Formula & Space group & System & Theory & Remark & Result \\
\hline
Ga–Ta–Te–Se glass (9 at.% Ga, 6 at.% Ta, 31 at.% Te and 54 at.% Se) & - & - & ML-HSE & a learned potential made the glass & estimated energy gap excluding band tails 1.50 eV \\
WReNbTiO$_{11}$ & P$\bar{1}$ & (001) surface & an ML model of the study of adsorption in HSE06+D4 (starting from r2SCAN's structures) & - & adsorption energy of hydrogen from HSE06 with the D4 dispersion correction -0.75 eV \\
1L-α-In$_2$Se$_3$ (octahedral In down) in contact with Al (100) & - & - & ML-r2SCAN+rVV10 with HSE06 band edges & this method failed a lab check & Φ$_{Bn}$ -0.01 eV \\
tetragonal V$_5$Si$_3$ (110)/orthorhombic ZnSb (001) interface & - & - & ML-r2SCAN+rVV10 with HSE06 band edges & this method failed a lab check & Φ$_{Bn}$ 0.51 eV \\
Rh in Cu at 550 K & - & - & ML-r²SCAN & - & segregation free energy at grain boundaries (ΔF$_{seg}$) -0.13 eV \\
TlPb3O3F & Pm & - & ML-r²SCAN & - & static dielectric constant 20.8 \\
C9H7NS & Cm & - & ML-r²SCAN & - & estimated band-gap energy 2.95 eV \\
PdSnAs & P21/c & - & ML-r²SCAN & - & shear modulus μ 42.4 GPa \\
R-3c AlF3(0001) on I4/mmm BaO2(001) & - & - & ML-r2SCAN+rVV10 & this method failed a lab check & work of separation per unit area 0.40 J/m² \\
Li (110)/TaSi$_2$ (11$\bar{2}$1) (C40 type) interface & - & - & ML-r2SCAN+rVV10 & this method failed a lab check & interface separation energy 2.08 J/m² \\
Sn–Ge–S glass (42 at.% Sn, 4 at.% Ge and 54 at.% S) & - & - & ML-r2SCAN+rVV10 & a learned potential made the glass & material density 4.32 g/cm³ \\
VFe3Si4O14 & P21 & - & ML-HSE & - & estimated band-gap energy 2.45 eV \\
RbErZnS3 & Cmcm & - & ML-r2SCAN and r2SCAN+rVV10 & - & static dielectric constant 10.1 \\
TiPtY$_2$K$_2$O$_8$ & P2$_1$ & (102) surface & ML-r²SCAN & - & valence band maximum below the vacuum level 4.04 eV \\
C7H7BrO2S & P21 & - & ML-r2SCAN+rVV10 & - & CBM effective mass 4.9 m0 \\
amorphous Zr86Fe14 oxide & - & - & ML-r2SCAN with HSE06's shift & a learned potential made the glass; this method failed a lab check & estimated Tauc gap 4.54 eV \\
Si$_{0.48}$Nb$_{0.46}$Ta$_{0.06}$O$_x$ glass & - & - & ML-r²SCAN & a learned potential made the glass & zero-frequency dielectric constant 9.8 \\
rhombohedral Al$_2$O$_3$ (01$\bar{1}$2)/cubic BaSnO$_3$ (100) heterostructure & - & - & ML-r2SCAN+rVV10 with HSE06 band edges & - & band offset VBM(film) − VBM(substrate) -0.24 eV \\
silicon aluminum oxynitride glass (Si$_{0.77}$Al$_{0.23}$O$_{1.616}$N$_{0.18}$) & - & - & an ML model of a learned potential & - & mass density ρ$_m$ 2.40 g/cm³ \\
Ca2Zr7O16 & R-3 & Ca and Zr on each other's sites, charge: 0 & ML-r²SCAN & - & formation energy of a close antisite pair 1.46 eV \\
amorphous Hf89Mg11 oxynitride with 24% N & - & - & ML-r2SCAN with HSE06's shift & a learned potential made the glass; this method failed a lab check & estimated Tauc gap 3.86 eV \\
ZnCu$_2$GeS$_4$ & Pmn2$_1$ & - & ML-r2SCAN and r2SCAN+rVV10 & - & static dielectric constant 9.8 \\
Y$_{0.62}$Ti$_{0.3}$Sn$_{0.08}$O$_x$ glass & - & - & ML-r2SCAN+rVV10 & a learned potential made the glass & formation energy E$_f$ -3.57 eV atom⁻¹ \\
C$_{12}$H$_{10}$Br$_2$CaN$_4$O$_2$ & P2/c & - & ML-r2SCAN+rVV10 & - & CBM effective mass 5.4 m0 \\